Estimated by a model fitted to DFT

formula  method  remark  work of separation [J m-2]
WSe₂(0001) (P6₃/mmc)/Ho₂O₂Se(0001) (P3̄m1)  estimated r2SCAN+rVV10  -  0.34
P42/mnm MoO2(001) on P4132 Ta3Al2C(100)  estimated r2SCAN+rVV10  -  3.37
TiGe₂(111) (Fddd)/TiB(001) (Pnma)  estimated r2SCAN+rVV10  -  3.31
NbRu(101) (P4/mmm)/HfO₂(100) (P4₂/nmc)  estimated r2SCAN+rVV10  this method failed a lab check: work of separation  2.29
ThTe(110) (Pm3̄m)/Au(111) (Fm3̄m)  estimated r2SCAN+rVV10  -  2.25
I4/mmm Pt2Si(100) on Pnma PdSi(101)  estimated r2SCAN+rVV10  -  2.59
Fd-3m NdPt2(100) on P63/mmc Dy(10-10)  estimated r2SCAN+rVV10  -  3.42
V(100) (Im3̄m)/ZrPtGe(100) (Pnma)  estimated r2SCAN+rVV10  -  3.77
TlF(100) (Pbcm)/Bi₂O₃(010) (P2₁/c)  estimated r2SCAN+rVV10  -  0.23
LaZn(110) (Pm3̄m)/SnO(001) (P4/nmm)  estimated r2SCAN+rVV10  this method failed a lab check: work of separation  0.78
TiSi(001) (Pnma)/Tc(101̄1) (P6₃/mmc)  estimated r2SCAN+rVV10  -  4.6
Sb₂S₃(100) (Pnma)/Si₃N₄(101̄0) (P31c)  estimated r2SCAN+rVV10  -  1.14
PrCd(100) (Pm3̄m)/Lu₂WO₆(100) (P2/c)  estimated r2SCAN+rVV10  this method failed a lab check: work of separation  2.14
Nb(110) on a LiYF₄(112) substrate  estimated r2SCAN+rVV10  this method failed a lab check: a work of adhesion's change between two substrates  0.76
TaB(010) (Cmcm)/W₅Si₃(110) (I4/mcm)  estimated r2SCAN+rVV10  -  5.18
Pt(111) (Fm3̄m)/RbHoSe₂(112̄0) (R3̄m)  estimated r2SCAN+rVV10  this method failed a lab check: work of separation  1.59